Learned estimates of DFT results for real and hypothetical materials:

ML-r²SCAN gives a (11-20)-oriented Am3AcRhO6 surface in R-3c a surface energy γ of 1.0 J/m².
ML-r²SCAN predicts that amorphous Nb55Ta36Al5Y4 oxide (remark: a learned potential made the glass) has a DC dielectric constant of 20.
ML-r2SCAN+U predicts that TiP2O7 in R3 has an effective mass of electrons of 8 m_0.
ML-r²SCAN predicts that a neutral vacant sulfur site (Va_S) in MnGa2Se3S in Pm (S-rich) has an E_f of 2.6 eV.
ML-GGA-PBEsol predicts that a (310)-oriented Y3GeS6 surface in Cmc2_1 has an E_vac − EF of 4.6 eV.
ML-HSE06 + spin-orbit coupling gives the Al0.9375In0.0625As/AlAs heterojunction on GaAs(001) (remark: this method failed a lab check) a VBO (In0.0625Al0.9375As − AlAs) of 0.1 eV.
ML-r2SCAN and r2SCAN+rVV10 gives Sr12As2Se5S10 in P1 an electronic part of the relative permittivity (εel) of 5.1.
ML-r2SCAN with HSE06's shift gives a-Hf0.75Mg0.18Ta0.07O1.855 (remark: a learned potential made the glass; this method failed a lab check) a predicted Tauc gap of 5.3 eV.